cubic ordered Mg0.25Zn0.75Te (P-43m, No. 215), Te_{Mg} | ML-r2SCAN+rVV10 with HSE06 band edges (remark: further charges may be stable) | transition level below conduction band (+1/0): 1.79 eV
rhombohedral Rh2Ge3Te3 (R-3, No. 148), I_{Te} | ML-r2SCAN with HSE06 band edges (remark: further charges may be stable) | transition level below conduction band (+1/0): 0.01 eV
La2GaN3 (C2/c), Pr on La's site | ML-HSE06 (remark: further charges may be stable; 4f levels left out) | transition level below conduction band (+1/0): 2.55 eV
rhombohedral SnCuO3 (R-3, No. 148), Li_{i} | ML-r2SCAN with HSE06 band edges (remark: further charges may be stable) | transition level below conduction band (+1/0): 0.15 eV
hexagonal CuSrAs (P6_3/mmc, No. 194), Mg_{Cu} | ML-HSE06 (remark: further charges may be stable) | transition level below conduction band (+1/0): 0.02 eV
tetragonal In2TeS2 (I4_1md, No. 109), S_{i} | ML-r2SCAN with HSE06 band edges (remark: further charges may be stable) | transition level below conduction band (+1/0): 2.25 eV
orthorhombic MgCaO2 (Pna2_1, No. 33), substitutional vanadium impurity at the Mg site | ML-r2SCAN with HSE06 band edges (remark: further charges may be stable) | transition level below conduction band (+1/0): 1.12 eV
tetragonal Al2BiSe4 (P4/nnc, No. 126), F_{Se} | ML-HSE06 (remark: further charges may be stable) | transition level below conduction band (+1/0): 0.96 eV